Machine-learning estimates (not simulated directly):

| Compound | Method | Remark | Barrier height ΦBn [eV] |
|---|---|---|---|
| Pnma Co2Si(001)/P42/mnm TiO2(100), lattice match 3 | ML-r2SCAN+rVV10 with HSE06 band edges | this method failed a lab check | 0.52 |
| Pm-3m NbIr3(110)/P31c Si3N4(10-10) | ML-r2SCAN+rVV10 with HSE06 band edges | this method failed a lab check | 3.98 |